formula  symmetry  system  theory  remark  result
K2CaZrSe4  P2/m  -  ML-HSE06 hybrid DFT  -  predicted bandgap energy 1.5 eV
CaLa2O6  P-31m  (0001) surface plane, from the bulk band edges  ML-HSE06 hybrid DFT  -  valence band maximum below the vacuum level 6.2 eV
Zr7Sn7Pb3S8  P4/nmm  -  ML-r2SCAN meta-GGA  -  electron-phonon resistivity at 300 K 39 uOhm cm
CaGd2Te4  P2/m  -  ML-r2SCAN meta-GGA  -  low-frequency dielectric constant 15
Ca2NiAl3  P6_3/mmc  (10-11) surface plane  ML-r2SCAN meta-GGA  -  workfunction 2.9 eV
BaSrSF2  P3m1  -  ML-r2SCAN meta-GGA  -  average electron effective mass 0.6 mₑ
amorphous C57N30Si13 at 2.065 g/cm³  -  -  ML-r2SCAN+rVV10  a learned potential made the glass  formation energy E_f 0.0 eV per atom
TmNb3  P2/m  -  ML-r2SCAN meta-GGA  4f levels left out  predicted bandgap energy 0.0 eV
Pd2Te  Cmc2_1  -  ML-r2SCAN meta-GGA  -  plasma frequency 3.3 eV
Fm-3m Li2O(111) on Fm-3m BaS(100)  -  -  ML-r2SCAN+rVV10 with HSE06 band edges  -  valence band discontinuity ΔE_v (positive if higher in Li2O) -0.5 eV
BiNbO2S2  P2_1  -  ML-DD-r2SCANH with spin-orbit coupling  -  predicted bandgap energy 2.1 eV
ScSe on GaN(000-1)  -  -  ML-r2SCAN meta-GGA  -  interfacial energy γ -0.1 J/m²
RuZn3 on ZnO (000-1)  -  -  ML-r2SCAN with HSE06 band edges  this method failed a lab check  Schottky barrier to the conduction band 0.0 eV
F2PdSi6  P-3m1  -  ML-r2SCAN meta-GGA  -  bulk modulus 69 GPa
cubic Pt (111) on top of tetragonal TeO2 (100)  -  -  ML-r2SCAN+rVV10  this method failed a lab check  interfacial work of separation 0.9 J/m²
Mg3Si2As4  C2/c  N_As defect, in the growth that favours it most  ML-r2SCAN+rVV10 with HSE06 band edges  further charges may be stable  defect formation energy at mid-gap 1.8 eV
Dy2MgGe2  P4/mbm  -  ML-r2SCAN meta-GGA  -  G 62 GPa
C20H24Zr2Cl4N2O4  P-1  -  ML-HSE06 hybrid DFT  -  predicted bandgap energy 3.5 eV
glassy Ge0.63Sr0.37O1.029N0.4  -  -  ML-r2SCAN meta-GGA  a learned potential made the glass  predicted E_gap (incl. tail states) 2.8 eV
Zn0.4375Cd0.5625Se/In0.875Ga0.125P heterojunction, coherently strained to (110)-oriented InP  -  -  ML-HSE06 with spin–orbit coupling  this method failed a lab check  valence band discontinuity ΔE_v (positive if higher in Zn0.4375Cd0.5625Se) -0.4 eV
monolayer WSe2 contacted by NbSe2  -  -  ML-r2SCAN+rVV10  -  rigid work of separation 0.3 J/m²
Pb (001) on NaTaO3 (010)  -  -  ML-r2SCAN+rVV10 with HSE06 band edges  -  Schottky barrier to the conduction band 0.6 eV
Y2ZnCu8  P4/mmm  -  ML-r2SCAN meta-GGA  -  E_form -0.1 eV per atom
cubic MgO (100) with a tetragonal Hf3Te2 (001) overlayer  -  -  ML-r2SCAN+rVV10 with HSE06 band edges  this method failed a lab check  Schottky barrier to the conduction band 4.5 eV